Surrogate-model predictions

[estimated r²SCAN+rVV10] rock salt-type KCl(110) with a Sb(0001) overlayer (remark: this method failed a lab check: a work of adhesion's change between two substrates): work of separation = 0.21 J/m²
[estimated r²SCAN+rVV10] SiC(11−20) (4H type) with a Ni(111) overlayer (remark: this method failed its lab check): work of separation = 3.65 J/m²
[estimated r²SCAN+rVV10] Pm-3m TmIn3(100) on P63/mmc LiNbO2(0001) (remark: this method failed a lab check: work of separation): work of separation = 1.02 J/m²
[estimated r²SCAN+rVV10] P6/mmm HfB2(11-20) on P6/mmm ZrB2(10-11): work of separation = 4.09 J/m²
[estimated r²SCAN+rVV10] Pnma IrGe(101) on P6/mmm YGa2(11-20): work of separation = 2.95 J/m²
[estimated r²SCAN+rVV10] R-3m Sb(0001) on Pm-3m TmMg(110): work of separation = 1.53 J/m²
[estimated r²SCAN+rVV10] film of Na2Te(110) on InTaO4(010): work of separation = 1.01 J/m²
[estimated r²SCAN+rVV10] zircon-type YVO4(100) with a Ca(001) overlayer (remark: this method failed a lab check: a work of adhesion's change between two substrates): work of separation = 1.52 J/m²
[estimated r²SCAN+rVV10] P42/mnm CrO2(100) on Fm-3m NaCl(100) (remark: this method failed a lab check: work of separation): work of separation = 0.48 J/m²
[estimated r²SCAN+rVV10] film of Sr2Sn(100) on AlN(11-20): work of separation = 1.01 J/m²
[estimated r²SCAN+rVV10] film of SmRh(110) on YNi2(110): work of separation = 3.15 J/m²
[estimated r²SCAN+rVV10] film of Nb3B2(110) on Li2O(111) (remark: this method failed a lab check: work of separation): work of separation = 1.63 J/m²
[estimated r²SCAN+rVV10] film of HfSi(001) on SrCN2(11-20) (remark: this method failed a lab check: work of separation): work of separation = 1.05 J/m²
[estimated r²SCAN+rVV10] film of ScPt(110) on TaSi2(0001): work of separation = 3.24 J/m²
[estimated r²SCAN+rVV10] film of ZrB12(100) on YPt2(100): work of separation = 3.76 J/m²
[estimated r²SCAN+rVV10] MoN-terminated δ-MoN-type MoN(11−20) with a Sr(111) overlayer (remark: this method has passed no lab check, and failed one on pairs that react): work of separation = 1.98 J/m²
[estimated r²SCAN+rVV10] film of TmAu(100) on YNi2(100): work of separation = 3.21 J/m²
[estimated r²SCAN+rVV10] film of YB6(110) on TaGe2(10-10): work of separation = 3.01 J/m²
[estimated r²SCAN+rVV10] I-42d AgGaS2(101) on Fm-3m PbS(110): work of separation = 0.76 J/m²
[estimated r²SCAN+rVV10] film of CaTiO3(010) on RbLaO2(10-14): work of separation = 2.3 J/m²
[estimated r²SCAN+rVV10] P4/n SrBr2(100) on P42/mnm CoF2(101): work of separation = 0.63 J/m²
[estimated r²SCAN+rVV10] film of MoC(11-20) on BaPdS2(110) (remark: this method failed a lab check: work of separation): work of separation = 1.7 J/m²
[estimated r²SCAN+rVV10] film of BaZnF4(010) on AlWO4(20-1): work of separation = 0.5 J/m²
[estimated r²SCAN+rVV10] Pm-3m SrHg(100) on P-62m TaN(11-20): work of separation = 2.37 J/m²
[estimated r²SCAN+rVV10] film of PdSi(011) on FePd(101): work of separation = 2.97 J/m²
[estimated r²SCAN+rVV10] R-3m MgAl2Se4(0001) on F-43m BeS(110): work of separation = 0.22 J/m²
[estimated r²SCAN+rVV10] film of LiPd(10-10) on In(110): work of separation = 2.71 J/m²
[estimated r²SCAN+rVV10] film of Ti6O(10-10) on Ru7B3(10-10): work of separation = 5.74 J/m²
[estimated r²SCAN+rVV10] film of HfSi(210) on Y2Si2O7(110) (remark: this method failed a lab check: work of separation): work of separation = 1.08 J/m²
[estimated r²SCAN+rVV10] Cd(0001) on Ta-ended Ta2AlC(0001) (211 MAX structure) (remark: this method has passed no lab check, and failed one on pairs that react): work of separation = 3.09 J/m²
[estimated r²SCAN+rVV10] film of B13C2(0001) on MnF2(101) (remark: this method failed a lab check: work of separation): work of separation = 2.16 J/m²
[estimated r²SCAN+rVV10] film of HoHg(100) on Co2AlSi2(01-11): work of separation = 3.17 J/m²